Approximate values from a learned model for possibly hypothetical materials (not calculations).

compound & symmetry & theory & real part of the dielectric function at 633 nm \\
\hline
Sc10Si10Ir3Pd2 & C2/m & ML-r²SCAN & 5 \\
TiCuZnGa & F-43m & ML-r²SCAN & 3 \\
SrMgPt2Ge2 & P-3m1 & ML-r²SCAN & -4 \\
Hf2Cu4Ga5 & Immm & ML-r²SCAN & 2 \\
Ga3Ni2Zn9 & Immm & ML-r²SCAN & -13 \\
Cr2CoAl & P4/mmm & ML-r²SCAN & 12 \\
La3Ca & P4/mmm & ML-r²SCAN & -13 \\
Ba2Bi4As & I4/mmm & ML-r2SCAN+rVV10 & -11 \\
ClCuAg2 & Pmma & ML-r²SCAN & 1 \\
In4MgNi5 & P4/mmm & ML-r²SCAN & 0 \\
Hf2CoRu5PtAu5 & P4/m & ML-r²SCAN & -2 \\
BaYNi2Sb2 & P-3m1 & ML-r²SCAN & 1 \\
Mo5Pt3 & Cmmm & ML-r²SCAN & -7 \\
MnBiRhPb & R-3m & ML-r2SCAN+rVV10 & 0 \\
La2Si3Al & Fmmm & ML-r²SCAN & -6 \\
Mg3Rh2Zn4 & C2/m & ML-r²SCAN & -4 \\
La4Ti3O10 & Cmce & ML-r2SCAN+U & 1 \\
KSn3S3 & P6_3/m & ML-r²SCAN & 9 \\
Sc4C2Pb & R-3m & ML-r²SCAN & 4 \\
Mg2Zn14Co11Pt & P6/mmm & ML-r²SCAN & -6 \\
La2Au6In & R-3 & ML-r²SCAN & -8 \\
Y8Si3PTe4 & R-3m & ML-r2SCAN+rVV10 & 6 \\
Hf4GaGe7 & I-4m2 & ML-r²SCAN & 7 \\
CaYSnPd & P4mm & ML-r²SCAN & -3 \\